Surrogate-model predictions

| crystal | theory | remark | result |
|---|---|---|---|
| Nb(110) on top of wolframite-structured ZnWO4(010) | ML-predicted r2SCAN+rVV10 | this method failed a lab check: a work of adhesion's change between two substrates | interfacial cleavage energy 2.1 J/m2 |
| monoclinic MoO2(010) on LaCu2(0001) | ML-predicted r2SCAN+rVV10 | - | work of separation (WoS) 2.61 J/m2 |
| P-62m TaN(10-11) on P4/nmm CuMnAs(001) | ML-predicted r2SCAN+rVV10 | - | work of separation (WoS) 2.7 J/m2 |
| BaMoO3(110) on Mo3Si(110) | ML-predicted r2SCAN+rVV10 | - | work of separation (WoS) 2.48 J/m2 |
| VB2(10-11) on InVO4(010) | ML-predicted r2SCAN+rVV10 | this method failed a lab check: work of separation | work of separation (WoS) 1.51 J/m2 |
| TiIr3(110) on CaAg(001) | ML-predicted r2SCAN+rVV10 | - | work of separation (WoS) 3.31 J/m2 |
| KMgF3(100) on Si3Ge(110) [diamond structure (100)] | ML-predicted r2SCAN+rVV10 | - | work of separation (WoS) 0.52 J/m2 |
| Mo2C(010) on RuAl(110) | ML-predicted r2SCAN+rVV10 | - | work of separation (WoS) 4.45 J/m2 |
| LuN(100) on TeO2(101) | ML-predicted r2SCAN+rVV10 | - | work of separation (WoS) 1.35 J/m2 |
| Ti3AlC(100) on BaNb7O9(001) | ML-predicted r2SCAN+rVV10 | - | work of separation (WoS) 3.41 J/m2 |
| PrOI(001) on Cu2CdSnS4(001) | ML-predicted r2SCAN+rVV10 | - | work of separation (WoS) 0.3 J/m2 |
| P-6m2 NbN(10-11) on I4/mcm CuAl2(101) | ML-predicted r2SCAN+rVV10 | - | work of separation (WoS) 3.03 J/m2 |